Compound; Symmetry; Method; Result
Ca2BiPbO6; Cmc2_1; ML-r²SCAN+U shifted to the HSE06 gap; onset of direct absorption at 1 per μm 1.21 eV
RbHo3PN4O3; P1; ML-r²SCAN+U and PBEsol+U; largest clamped film e31f 0.49 C/m²